Surrogate-model predictions

Cmcm BaPd(010) on P63/mmc Ta2GaC(0001) | ML-r2SCAN+rVV10 | work of separation 1.42 J m-2
cubic AlAs (110) covered by rhombohedral AlF3 (11-20) | ML-r2SCAN+rVV10 | work of separation 0.79 J m-2
cubic NdB6 (111) covered by α-Ti3AlC2 (0001) | ML-r2SCAN+rVV10 | work of separation 3.75 J m-2
orthorhombic NiSi (111) covered by cubic Ti2C (100) | ML-r2SCAN+rVV10 | work of separation 3.62 J m-2
thortveitite-type In2Si2O7 (010) covered by hexagonal Ru (0001) | ML-r2SCAN+rVV10 (remark: this method failed a lab check: work of separation) | work of separation 1.87 J m-2
cubic C (110) covered by trigonal CaO2H2 (0001) | ML-r2SCAN+rVV10 | work of separation 0.48 J m-2
P4/mmm NbIr(100) on R-3c LaCuO3(01-12) | ML-r2SCAN+rVV10 | work of separation 6.77 J m-2
rhombohedral RbDyO2 (10-11) covered by hexagonal NbB2 (0001) | ML-r2SCAN+rVV10 (remark: this method failed a lab check: work of separation) | work of separation 0.71 J m-2
Fm-3m HfC(100) on Pm-3m ScAl3(110) | ML-r2SCAN+rVV10 | work of separation 1.94 J m-2
cubic BP (110) covered by cubic NdSe (100) | ML-r2SCAN+rVV10 (remark: this method failed a lab check: work of separation) | work of separation 1.48 J m-2
film of Ce (001) on rock salt-type LiCl (001) | ML-r2SCAN+rVV10 (remark: this method failed a lab check: a work of adhesion's change between two substrates) | work of separation 0.38 J m-2
film of W (110) on B-ended aluminium diboride-type YB2 (0001) | ML-r2SCAN+rVV10 (remark: this method has passed no lab check, and failed one on pairs that react) | work of separation 6.55 J m-2
bcc Mo (110) covered by hexagonal Ru7B3 (10-10) | ML-r2SCAN+rVV10 | work of separation 5.4 J m-2
tetragonal Ga2AsP (112) [zincblende (110)] covered by cubic Ta3Al2C (110) | ML-r2SCAN+rVV10 (remark: this method failed a lab check: work of separation) | work of separation 2.26 J m-2
trigonal V6C5 (0001) covered by cubic TbHg (110) | ML-r2SCAN+rVV10 | work of separation 3.38 J m-2
β-Mo2N (100) covered by hexagonal Hf5Si3 (10-11) | ML-r2SCAN+rVV10 | work of separation 3.51 J m-2
film of Co (0001) on Re-ended rhenium diboride-type ReB2 (0001) | ML-r2SCAN+rVV10 (remark: this method has passed no lab check, and failed one on pairs that react) | work of separation 5.21 J m-2
R-3m RbNdSe2(10-14) on I41/amd HfSiO4(101) | ML-r2SCAN+rVV10 | work of separation 1.07 J m-2
film of Hf (0001) on MnP-type PdSi (111) | ML-r2SCAN+rVV10 (remark: this method has passed no lab check, and failed one on pairs that react) | work of separation 3.98 J m-2
tetragonal Ti4O5 (100) covered by cubic LaH2 (111) | ML-r2SCAN+rVV10 | work of separation 2.27 J m-2
cubic GaSb (110) covered by orthorhombic Ba3P4 (110) | ML-r2SCAN+rVV10 | work of separation 0.6 J m-2
α-Ta (100) covered by cubic MgPd (110) | ML-r2SCAN+rVV10 | work of separation 3.14 J m-2
cubic Cu3NbS4 (110) covered by cubic Nb3Sn (100) | ML-r2SCAN+rVV10 (remark: this method failed a lab check: work of separation) | work of separation 2.21 J m-2
tetragonal Ta2Si (112) covered by hexagonal NiSb (0001) | ML-r2SCAN+rVV10 | work of separation 4.3 J m-2
P6/mmm YSi2(10-10) on Pm-3m SrMg(100) | ML-r2SCAN+rVV10 | work of separation 1.79 J m-2
cubic HoTe (100) covered by cubic V3Ge (100) | ML-r2SCAN+rVV10 | work of separation 1.84 J m-2
film of Ag (001) on zircon-type ScPO4 (100) | ML-r2SCAN+rVV10 (remark: this method failed a lab check: a work of adhesion's change between two substrates) | work of separation 0.59 J m-2
Pm-3m ScPt(111) on Fm-3m Co2MnSi(110) | ML-r2SCAN+rVV10 | work of separation 3.29 J m-2
orthorhombic Sr2Ge (001) covered by α-Al (100) | ML-r2SCAN+rVV10 (remark: this method failed a lab check: work of separation) | work of separation 1.15 J m-2
hexagonal Nb2GaC (0001) covered by hexagonal LaGa2 (10-11) | ML-r2SCAN+rVV10 | work of separation 3.16 J m-2
film of Ti (0001) on M′-fergusonite-type YTaO4 (010) | ML-r2SCAN+rVV10 (remark: this method failed a lab check: a work of adhesion's change between two substrates) | work of separation 2.18 J m-2
P4/mbm Mo3B2(100) on Pm-3m ScAl3(110) | ML-r2SCAN+rVV10 | work of separation 3.99 J m-2